Estimates for ideal, clean interfaces

Crystal	Functional	Remark	Work of separation [J/m²]
Pm-3m TmIn3(100) on C2/m Y2Si2O7(110)	ML-predicted r2SCAN+rVV10	this method failed a lab check: work of separation	1.1
Ni$_{2}$B(110)/TaO$_{2}$(110) stack	ML-predicted r2SCAN+rVV10	-	2.3
Aem2 Ta3S2(010) on Fm-3m GeTe(111)	ML-predicted r2SCAN+rVV10	this method failed a lab check: work of separation	0.4
NiAl(111)/NiGe(101) stack	ML-predicted r2SCAN+rVV10	-	3.3
tetragonal HfO$_{2}$(001)/SrGeO$_{3}$(11$\bar{1}$) stack	ML-predicted r2SCAN+rVV10	-	1.3
Fm-3m ThO2(111) on P63/mmc WS2(0001)	ML-predicted r2SCAN+rVV10	-	0.5
Tm(0001)/Cr$_{3}$Si(111) stack	ML-predicted r2SCAN+rVV10	-	3.9
Hf$_{3}$Si$_{2}$(100)/RuSb$_{2}$(010) stack	ML-predicted r2SCAN+rVV10	this method failed a lab check: work of separation	2.3
Pm-3m RuAl(100) on I4/m Ta4N5(100)	ML-predicted r2SCAN+rVV10	-	4.7
MgF$_{2}$(100)/InGaSb$_{2}$(112) [zincblende (110)] stack	ML-predicted r2SCAN+rVV10	-	0.4
P42/mnm TaO2(101) on C2/m Sb2AsS2(20-1)	ML-predicted r2SCAN+rVV10	this method failed a lab check: work of separation	0.7
Mg-terminated aluminium diboride-structured MgB$_{2}$(0001)/Al(111) interface	ML-predicted r2SCAN+rVV10	this method has passed no lab check, and failed one on pairs that react	1.8
MgO(100)/RbBr(100) stack	ML-predicted r2SCAN+rVV10	-	0.3
ZrW$_{2}$(110)/Al(100) stack	ML-predicted r2SCAN+rVV10	-	4.3
TaSe$_{3}$(001)/GaSb(110) stack	ML-predicted r2SCAN+rVV10	this method failed a lab check: work of separation	0.4
TiC(100)/PdSi(111) stack	ML-predicted r2SCAN+rVV10	-	2.7